Estimated by a model fitted to DFT

α-quartz SiO2, Cu_i defect next to interstitial F by ML-predicted HSE06 (remark: shallow levels aren't counted) → energy of the 0/-2 transition below the conduction band bottom 1.04 eV
wurtzite GaN, In on the Ga sublattice paired with one Zr atom in place of a host Ga atom at nearest-neighbour distance by ML-estimated HSE06 → neutral complex dissociation energy 0.02 eV
diamond cubic Si, interstitial Cl next to interstitial Cr by estimated HSE06 (remark: shallow levels aren't counted) → +1/0 transition level relative to the CBM (downward) 0.15 eV
zinc-blende GaAs, interstitial Li as a nearest neighbour of the Ti-on-Ga substitution by surrogate HSE06 → fixed-charge binding energy for Ti_Ga(0) + Li_i(+1) → Ti_Ga–Li_i(+1) 0.05 eV
bixbyite Sc2O3, complex of substitutional magnesium on the scandium sublattice and a titanium atom occupying a scandium site by surrogate HSE06 → binding energy (positive if they attract) (Fermi level at mid-gap) 0.35 eV
corundum (Al2O3), B substituting for Al paired with a Sn_Al substitution by estimated HSE06 → complex binding energy with E_F at mid-gap 0.42 eV
ZnSe (space group F-43m), I_Se bound to a nearest-neighbour Se vacancy in the +3 charge state, zinc-blende by ML-estimated r2SCAN → migration barrier 1.58 eV
c-BN, first-neighbour pair formed by a single C atom replacing N and one Zr atom in place of a host B atom by surrogate HSE06 (remark: shallow levels aren't counted) → 0/-1 level below the conduction band minimum 0.16 eV
crystalline InGaZnO4, with Ga and Zn ordered in rows, Ta occupying one In site next to W on the In sublattice by surrogate HSE06 → binding energy of the pair in charge state +4 -0.9 eV
4H-SiC, nearest-neighbour pair of the F_Si substitutional defect and the Ga-on-Si substitution by ML-estimated HSE06 (remark: shallow levels aren't counted) → -1/-2 level relative to the VBM 2.62 eV
zinc-blende GaP, first-neighbour pair formed by the N-on-P substitution and an extra Li atom between lattice sites by surrogate HSE06 (remark: shallow levels aren't counted) → thermodynamic charge transition level (+1/-1) from the valence band 2.13 eV
w-AlN, Hf_Al-Fe_i pair by surrogate HSE06 → binding energy of the complex formed via Hf_Al(+1) + Fe_i(+2) → Hf_Al–Fe_i(+3) -1.06 eV